Properties predicted by machine learning (not simulated directly):

Calculations on Ba12CaAs6S28 (11-20) [No. 164] with ML-r2SCAN+rVV10 yield a surface energy per unit area of 0.56 J m⁻².
Calculations on glassy 28.5Y2O3-54SiO2-17.5Al2O3 (mol%) with ML-HSE06 (remark: a learned potential made the glass) yield a predicted energy gap including band tails of 5.62 eV.